* glassy Zr₁₈.₂La₁₄.₃Sn₃.₂O₆₄.₃: ML-r2SCAN+rVV10 (remark: a learned potential made the glass) Young's modulus 108 GPa
* In₂TlP₃S₁₂ in C2, #5: ML-r2SCAN+rVV10 mean electron mass 1.25 m_e
* film of α-W(110) on monoclinic ZrO₂(111̄): ML-r2SCAN+rVV10 (remark: this method failed a lab check) work of separation 1.89 J/m²
* R-3m B6P(10-11) on P-1 HfZrO4(001) [baddeleyite (001)]: ML-r2SCAN+rVV10 (remark: this method failed a lab check) work of separation 2.37 J/m²
* Pm-3m NbO(100) on Pm-3m TbZn(110): ML-r2SCAN+rVV10 (remark: this method failed a lab check) work of separation 2.87 J/m²
* glassy germanium-antimony-tellurium (8 at.% Ge, 29 at.% Sb and 63 at.% Te): ML-r2SCAN+D3 (remark: a learned potential made the glass) estimated gap without tail states 0.94 eV
* CdSe₁₋ₓTeₓ (x = 0.1875)/Zn₀.₄₃₇₅Cd₀.₅₆₂₅S₀.₃₁₂₅Te₀.₆₈₇₅ interface, (001) orientation, at the in-plane lattice constant of In₀.₆₂₅Al₀.₃₇₅As: ML-HSE06 with spin–orbit coupling (remark: this method failed a lab check) electron barrier from the first layer into the second 0.54 eV
* Ba₃Sb₂ThHO₃ in Pmm2, #25, temperature: 300: ML-r2SCAN meta-GGA mean lattice thermal conductivity with one isotope of each element at 300 K by the Boltzmann equation in r2SCAN 2.95 W/(m K)
* Y3CuOSe7 in P63, N on O's site: ML-HSE06 hybrid DFT (remark: further charges may be stable) transition level above valence band (0/-1) 0.15 eV
* Y(0001) on LaScO3(100) (orthorhombic perovskite structure): ML-r2SCAN+rVV10 with HSE06 band edges electron barrier 1.21 eV
* pyrochlore-type indium disilicate, point defect v(O): ML-HSE06 hybrid DFT (remark: further charges may be stable) transition level above valence band (+1/0) 3.47 eV
* Mn4Nb8Al3Fe24B12 in R3m: ML-r2SCAN meta-GGA bulk modulus 188 GPa